Estimated by a model fitted to DFT

compound & method & remark & result \\
\hline
nickel monoaluminide (110) [Pm-3m] with a ThIr$_5$(11-21) [P6/mmm] overlayer & ML-predicted r2SCAN+rVV10 & - & interface separation energy 3.88 J m⁻² \\
alumina(01-12) [R-3c] with a SmRh(100) [Pm-3m] overlayer & ML-predicted r2SCAN+rVV10 & this method failed a lab check: work of separation & interface separation energy 2.25 J m⁻² \\
Sr$_3$BiN(110) [Pm-3m] with a niobium diantimonide (001) [C2/m] overlayer & ML-predicted r2SCAN+rVV10 & this method failed a lab check: work of separation & interface separation energy 1.05 J m⁻² \\
Sr(111) on LaGaO3(120) (orthorhombic perovskite structure) & ML-predicted r2SCAN+rVV10 & this method failed a lab check: a work of adhesion's change between two substrates & work of interfacial separation per unit area 1.49 J m⁻² \\
NbPd$_3$(101) [I4/mmm] with a copper(110) [Fm-3m] overlayer & ML-predicted r2SCAN+rVV10 & - & interface separation energy 4.35 J m⁻² \\
Pm-3m CoAl(110) on P-6m2 GaSe(0001) & ML-predicted r2SCAN+rVV10 & this method failed a lab check: work of separation & interface separation energy 0.53 J m⁻² \\
rhodium(001)/N-terminated tungsten carbide-type tantalum nitride (10−12) & ML-predicted r2SCAN+rVV10 & this method has passed no lab check, and failed one on pairs that react & work of interfacial separation per unit area 3.04 J m⁻² \\
vanadium(100) [Im-3m] with a Pt$_2$Ge(10-11) [P-62m] overlayer & ML-predicted r2SCAN+rVV10 & - & interface separation energy 4.84 J m⁻² \\
I4/mmm NbGa3(001) on P42/mnm GeO2(100) & ML-predicted r2SCAN+rVV10 & this method failed a lab check: work of separation & interface separation energy 1.28 J m⁻² \\
Pm-3m BaMoO3(100) on I4/mmm Bi2O2Se(103) & ML-predicted r2SCAN+rVV10 & this method failed a lab check: work of separation & interface separation energy 1.56 J m⁻² \\
tin telluride (100) [Fm-3m] with a NdMg$_2$(111) [Fd-3m] overlayer & ML-predicted r2SCAN+rVV10 & this method failed a lab check: work of separation & interface separation energy 1.76 J m⁻² \\
titanium nitride (100) [Fm-3m] with a LuMg(110) [Pm-3m] overlayer & ML-predicted r2SCAN+rVV10 & - & interface separation energy 2.11 J m⁻² \\
scandium(0001)/titanium carbide (110) & ML-predicted r2SCAN+rVV10 & this method has passed no lab check, and failed one on pairs that react & work of interfacial separation per unit area 4.68 J m⁻² \\
I4/mcm Ta2Si(101) on Fm-3m Co2MnSi(211) & ML-predicted r2SCAN+rVV10 & - & interface separation energy 4.23 J m⁻² \\
tantalum nitride (10-11) [P-62m] with a holmium monosulfide (100) [Fm-3m] overlayer & ML-predicted r2SCAN+rVV10 & - & interface separation energy 1.94 J m⁻² \\
YCu$_5$(11-21) [P6/mmm] with a bismuth(01-12) [R-3m] overlayer & ML-predicted r2SCAN+rVV10 & - & interface separation energy 2 J m⁻² \\